# Estimates from a network trained on simulations for known or invented materials (not simulated directly)

We ran ML-r2SCAN+rVV10 on the Ir(100)–ML SnSe interface and found that its energy per unit area to separate the interface into unrelaxed slabs is 2.93 J/m^2.
When monolayer BiOCl on Fe(110) is calculated with ML-r2SCAN+rVV10, the energy per unit area to separate the interface into unrelaxed slabs is 0.65 J/m^2.
We ran ML-r2SCAN+rVV10 on the graphite–ML InSe interface and found that its energy per unit area to separate the interface into unrelaxed slabs is 0.26 J/m^2.
We ran ML-r2SCAN+rVV10 on monolayer Bi2Te3 on TiS2 and found that its energy per unit area to separate the interface into unrelaxed slabs is 0.26 J/m^2.
We ran ML-r2SCAN+rVV10 on the In(101)–ML GaTe interface and found that its energy per unit area to separate the interface into unrelaxed slabs is 0.34 J/m^2.
We ran ML-r2SCAN+rVV10 on the Ta(111)–ML PbI₂ interface and found that its energy per unit area to separate the interface into unrelaxed slabs is 1.05 J/m^2.
We ran ML-r2SCAN+rVV10 on the Co(101̄0)–ML WSi₂N₄ interface and found that its energy per unit area to separate the interface into unrelaxed slabs is 0.54 J/m^2.
We ran ML-r2SCAN+rVV10 on the V(110)–ML h-BN interface and found that its energy per unit area to separate the interface into unrelaxed slabs is 1.57 J/m^2.
We ran ML-r2SCAN+rVV10 on the Tl(0001)–ML PbI₂ interface and found that its energy per unit area to separate the interface into unrelaxed slabs is 0.27 J/m^2.
We ran ML-r2SCAN+rVV10 on the 1T-TaS₂–ML WSe₂ interface and found that its energy per unit area to separate the interface into unrelaxed slabs is 0.33 J/m^2.
We ran ML-r2SCAN+rVV10 on the Cd(101̄0)–ML MoSi₂N₄ interface and found that its energy per unit area to separate the interface into unrelaxed slabs is 0.32 J/m^2.
We ran ML-r2SCAN+rVV10 on monolayer Bi2Te3 on Mo(111) and found that its energy per unit area to separate the interface into unrelaxed slabs is 2.90 J/m^2.
When monolayer MoSi2N4 on Bi(0001) is calculated with ML-r2SCAN+rVV10, the energy per unit area to separate the interface into unrelaxed slabs is 0.24 J/m^2.
When the Cd(0001)–ML InSe interface is calculated with ML-r2SCAN+rVV10, the energy per unit area to separate the interface into unrelaxed slabs is 0.37 J/m^2.
When the Ir(100)–ML GeS interface is calculated with ML-r2SCAN+rVV10, the energy per unit area to separate the interface into unrelaxed slabs is 3.47 J/m^2.
We ran ML-r2SCAN+rVV10 on the Rh(100)–ML WSi₂N₄ interface and found that its energy per unit area to separate the interface into unrelaxed slabs is 0.60 J/m^2.
We ran ML-r2SCAN+rVV10 on monolayer TiS3 on Zn(10-10) and found that its energy per unit area to separate the interface into unrelaxed slabs is 0.45 J/m^2.
We ran ML-r2SCAN+rVV10 on monolayer MoSe2 on 1T-TaSe2 and found that its energy per unit area to separate the interface into unrelaxed slabs is 0.30 J/m^2.
When the Ir(110)–ML PdSe₂ interface is calculated with ML-r2SCAN+rVV10, the energy per unit area to separate the interface into unrelaxed slabs is 3.27 J/m^2.
When monolayer SnO on Ni(111) is calculated with ML-r2SCAN+rVV10, the energy per unit area to separate the interface into unrelaxed slabs is 1.76 J/m^2.
When the Hf(101̄0)–ML MoSi₂N₄ interface is calculated with ML-r2SCAN+rVV10, the energy per unit area to separate the interface into unrelaxed slabs is 0.69 J/m^2.
When the TiTe₂–ML SnSe₂ interface is calculated with ML-r2SCAN+rVV10, the energy per unit area to separate the interface into unrelaxed slabs is 0.25 J/m^2.
When the NbS₂–ML PdS₂ interface is calculated with ML-r2SCAN+rVV10, the energy per unit area to separate the interface into unrelaxed slabs is 0.31 J/m^2.
When the Au(111)–ML PdS₂ interface is calculated with ML-r2SCAN+rVV10, the energy per unit area to separate the interface into unrelaxed slabs is 0.69 J/m^2.